Machine-learning estimates, not calculations

When the cubic BaNbO3(100)/cubic TiNiSn(110) interface is calculated with ML-r2SCAN+rVV10 (remark: this method failed a lab check: work of separation), the work of separation W_sep is 2.03 J m⁻². When Nb(110) in contact with graphite-type C(0001) is calculated with ML-r2SCAN+rVV10 (remark: this method failed its lab check), the work of separation W_sep is 1 J m⁻². When the A15 Nb3Te(111)/fluorite CaF2(111) interface is calculated with ML-r2SCAN+rVV10 (remark: this method failed a lab check: work of separation), the work of separation W_sep is 0.94 J m⁻². We ran ML-r2SCAN+rVV10 on the cubic CoAl(110)/FeB-type ZrGe(001) interface and found that its work of separation W_sep is 2.65 J m⁻². When the cubic AgBr(100)/trigonal SrZn2P2(10-11) interface is calculated with ML-r2SCAN+rVV10, the work of separation W_sep is 0.88 J m⁻². We ran ML-r2SCAN+rVV10 on Rh(111) in contact with NiSi2(111) (remark: this method has passed no lab check, and failed one on pairs that react) and found that its work of separation W_sep is 4.29 J m⁻². We ran ML-r2SCAN+rVV10 on the monoclinic ZrTe3(001)/trigonal HfTe2(0001) interface and found that its work of separation W_sep is 0.27 J m⁻². When Pb(111) in contact with MgF2(101) is calculated with ML-r2SCAN+rVV10 (remark: this method failed a lab check: a work of adhesion's change between two substrates), the work of separation W_sep is 0.32 J m⁻². We ran ML-r2SCAN+rVV10 on the monoclinic LuTaO4(010)/trigonal MgBr2(0001) interface and found that its work of separation W_sep is 0.23 J m⁻². When the orthorhombic Cr3C2(001)/cubic HoTe(100) interface is calculated with ML-r2SCAN+rVV10, the work of separation W_sep is 2.27 J m⁻². We ran ML-r2SCAN+rVV10 on Rh(001) in contact with MgO(001) (remark: this method failed a lab check: a work of adhesion's change between two substrates) and found that its work of separation W_sep is 1.18 J m⁻². When the TiSi2-type RuAl2(111)/perovskite GdScO3(110) interface is calculated with ML-r2SCAN+rVV10, the work of separation W_sep is 1.6 J m⁻². When V(110) in contact with PbF2(110) is calculated with ML-r2SCAN+rVV10 (remark: this method failed a lab check: a work of adhesion's change between two substrates), the work of separation W_sep is 1.83 J m⁻². When Tl(0001) in contact with Ca-terminated CaTiO3(010) is calculated with ML-r2SCAN+rVV10 (remark: this method failed a lab check: a work of adhesion's change between two substrates), the work of separation W_sep is 0.48 J m⁻². We ran ML-r2SCAN+rVV10 on I41md TaP(103) on R-3c IrF3(10-14) (remark: this method failed a lab check: work of separation) and found that its work of separation W_sep is 2.6 J m⁻². When the hexagonal TiB2(10-12)/cubic MgPd(110) interface is calculated with ML-r2SCAN+rVV10, the work of separation W_sep is 2.64 J m⁻². We ran ML-r2SCAN+rVV10 on Fddd TiSi2(111) on Fm-3m YSb(100) and found that its work of separation W_sep is 1.05 J m⁻². When Im-3m Fe(111) on Fm-3m Co2FeAl(111) is calculated with ML-r2SCAN+rVV10, the work of separation W_sep is 6.04 J m⁻². We ran ML-r2SCAN+rVV10 on the hexagonal Pd2Ge(10-10)/cubic InSb(110) interface (remark: this method failed a lab check: work of separation) and found that its work of separation W_sep is 1.61 J m⁻². When the rock-salt KF(100)/half-Heusler ZrCoBi(100) interface is calculated with ML-r2SCAN+rVV10, the work of separation W_sep is 0.51 J m⁻². We ran ML-r2SCAN+rVV10 on the tetragonal TiAl(110)/trigonal Hf2N2S(01-11) interface (remark: this method failed a lab check: work of separation) and found that its work of separation W_sep is 1.66 J m⁻². We ran ML-r2SCAN+rVV10 on the α-MoGe2(001)/hexagonal Nb2GaC(0001) interface and found that its work of separation W_sep is 4.21 J m⁻². We ran ML-r2SCAN+rVV10 on the cubic Ge(110)/orthorhombic InS(100) interface and found that its work of separation W_sep is 1.02 J m⁻². We ran ML-r2SCAN+rVV10 on the anti-ThCr2Si2-type La2BiO2(103)/monoclinic HfSe3(10-1) interface (remark: this method failed a lab check: work of separation) and found that its work of separation W_sep is 0.89 J m⁻². We ran ML-r2SCAN+rVV10 on the C15 HfMo2(110)/cubic Lu2O3(110) interface (remark: this method failed a lab check: work of separation) and found that its work of separation W_sep is 2.3 J m⁻². We ran ML-r2SCAN+rVV10 on Pm-3m ZrRu(110) on Fd-3m ZrMo2(111) and found that its work of separation W_sep is 4.76 J m⁻². We ran ML-r2SCAN+rVV10 on the pyrochlore Bi2Ru2O7(111)/trigonal Ag2F(01-11) interface and found that its work of separation W_sep is 1.33 J m⁻². When the cubic CdTe(100)/cubic SrTe(100) interface is calculated with ML-r2SCAN+rVV10, the work of separation W_sep is 0.6 J m⁻². When the hexagonal Be(0001)/orthorhombic Ti3B4(001) interface is calculated with ML-r2SCAN+rVV10, the work of separation W_sep is 3.35 J m⁻². When P63/mcm Sc5Ge3(10-10) on P63/mmc Cd(0001) is calculated with ML-r2SCAN+rVV10, the work of separation W_sep is 2.04 J m⁻². We ran ML-r2SCAN+rVV10 on P63/mmc GaSe(0001) on P42/mnm SnO2(100) and found that its work of separation W_sep is 0.33 J m⁻². When the orthorhombic TiSi(001)/cubic GaP(110) interface is calculated with ML-r2SCAN+rVV10 (remark: this method failed a lab check: work of separation), the work of separation W_sep is 1.39 J m⁻².